# Predictions of a model fitted to DFT for known or invented materials

We ran ML-HSE06 hybrid DFT on substitutional cerium on the cadmium site in monoclinic ZnCdSe$_2$ (space group Cm) (remark: further charges may be stable) and found that its (+1/0) charge transition level above the VBM is 1.9 eV. When Tb on Ca's site in Ca2SiS4 (space group Pnma) is calculated with ML-r2SCAN with HSE06 band edges (remark: further charges may be stable; 4f levels left out), the (+1/0) charge transition level above the VBM is 3.5 eV. We ran ML-r2SCAN with HSE06 band edges on a germanium-on-silicon antisite in cubic Si$_3$GeO$_8$ (space group P$\bar{4}$3m) (remark: further charges may be stable) and found that its (+1/0) charge transition level above the VBM is 0.9 eV. When substitutional chlorine on the tellurium site in orthorhombic Te$_2$SO$_7$ (space group Pmn2$_1$) is calculated with ML-HSE06 hybrid DFT (remark: further charges may be stable), the (+1/0) charge transition level above the VBM is 1.6 eV. When C on Ge's site in Ge7Si9 (space group Pm) is calculated with ML-r2SCAN with HSE06 band edges (remark: further charges may be stable), the (+1/0) charge transition level above the VBM is 0.0 eV. We ran ML-HSE06 hybrid DFT on a selenium-on-boron antisite in triclinic BiB$_2$Se$_6$ (space group P$\bar{1}$) (remark: further charges may be stable) and found that its (+1/0) charge transition level above the VBM is 0.6 eV. We ran ML-r2SCAN with HSE06 band edges on a tin-on-oxygen antisite in triclinic SnTi$_2$O$_5$ (space group P$\bar{1}$) (remark: further charges may be stable) and found that its (+1/0) charge transition level above the VBM is 1.1 eV. We ran ML-r2SCAN+rVV10 with HSE06 band edges on V on Np's site in K2UNp2S6 (space group P4) (remark: further charges may be stable) and found that its (+1/0) charge transition level above the VBM is 0.5 eV. We ran ML-HSE06 hybrid DFT on B on Sn's site in SnS2 (space group I-42d) (remark: further charges may be stable) and found that its (+1/0) charge transition level above the VBM is 0.7 eV. When Mo on Ta's site in GaTa4Te8 (space group R3m) is calculated with ML-HSE06 hybrid DFT (remark: further charges may be stable), the (+1/0) charge transition level above the VBM is 0.5 eV. We ran ML-HSE06 hybrid DFT on the strontium self-interstitial in monoclinic V$_2$Sr$_4$O$_9$ (space group P2$_1$) (remark: further charges may be stable) and found that its (+1/0) charge transition level above the VBM is 3.7 eV. When Al on Mg's site in MgCdTe2 (space group R3m) is calculated with ML-HSE06 hybrid DFT (remark: further charges may be stable), the (+1/0) charge transition level above the VBM is 2.2 eV. We ran ML-DD-RSH-CAM on C vacancy in Al4C3 (space group R-3m) (remark: further charges may be stable) and found that its (+1/0) charge transition level above the VBM is 1.9 eV. When the gallium self-interstitial in orthorhombic Ga$_6$Sr$_2$O$_{11}$ (space group Pnnm) is calculated with ML-r2SCAN with HSE06 band edges (remark: further charges may be stable), the (+1/0) charge transition level above the VBM is 4.4 eV. We ran ML-r2SCAN with HSE06 band edges on N on O's site in Ba2InSbO6 (space group Fm-3m) (remark: further charges may be stable) and found that its (+1/0) charge transition level above the VBM is 1.3 eV. When the arsenic self-interstitial in tetragonal SnBeAs$_2$ (space group I$\bar{4}$2d) is calculated with ML-HSE06 hybrid DFT (remark: further charges may be stable), the (+1/0) charge transition level above the VBM is 0.3 eV. We ran ML-HSE06 hybrid DFT on an oxygen vacancy in tetragonal TiCa$_2$O$_4$ (space group I4/mmm) (remark: further charges may be stable) and found that its (+1/0) charge transition level above the VBM is 3.6 eV. When the tellurium self-interstitial in cubic Cd$_7$CaTe$_8$ (space group F$\bar{4}$3m) is calculated with ML-HSE06 hybrid DFT (remark: further charges may be stable), the (+1/0) charge transition level above the VBM is 0.3 eV. We ran ML-DD-RSH-CAM on substitutional silicon on the aluminum site in monoclinic Al$_2$Ag$_2$SeS$_3$ (space group C2) (remark: further charges may be stable) and found that its (+1/0) charge transition level above the VBM is 3.2 eV. When substitutional thulium on the lead site in orthorhombic PbCO$_3$ (space group Pnma) is calculated with ML-r2SCAN with HSE06 band edges (remark: further charges may be stable; 4f levels left out), the (+1/0) charge transition level above the VBM is 3.8 eV. We ran ML-DD-RSH-CAM on an oxygen-on-yttrium antisite in monoclinic BiY$_3$O$_6$ (space group P2$_1$) (remark: further charges may be stable) and found that its (+1/0) charge transition level above the VBM is 1.1 eV. We ran ML-HSE06 hybrid DFT on the tungsten self-interstitial in trigonal W$_2$Sr$_3$Ba$_3$N$_8$ (space group P31m) (remark: further charges may be stable) and found that its (+1/0) charge transition level above the VBM is 2.4 eV. When substitutional silicon on the gallium site in monoclinic GaIn$_2$BiS$_6$ (space group P2$_1$/m) is calculated with ML-r2SCAN+rVV10 with HSE06 band edges (remark: further charges may be stable), the (+1/0) charge transition level above the VBM is 2.6 eV. We ran ML-HSE06 hybrid DFT on O vacancy in C22H22O4 (space group P-1) (remark: further charges may be stable) and found that its (+1/0) charge transition level above the VBM is 0.8 eV.